# Values estimated by a neural network for materials that may not exist (not calculations)

- CsY(NH2)4(001) surface in P4/n, from the bulk band edges: ML-r2SCAN+rVV10 ionization potential 4.2 eV